Machine-learning estimates, not calculations

| Crystal | System | Method | Result |
|---|---|---|---|
| polar orthorhombic HfO2 | 1NN complex of interstitial Ni with a single O vacancy | ML-estimated HSE06 | binding energy with the Fermi level at the conduction band's bottom 1.09 eV |
| 3C-SiC | Co atom at an interstitial site beside P on the Si site | ML-estimated HSE06 | binding energy (Fermi level at mid-gap) -0.59 eV |